Estimates for ideal, clean interfaces

IrSi(011)/SrPd2(100) | ML-r2SCAN+rVV10 | ideal work of separation: 2.8 J m⁻²
YB6(111)/CoSi2(111) | ML-r2SCAN+rVV10 | ideal work of separation: 2.3 J m⁻²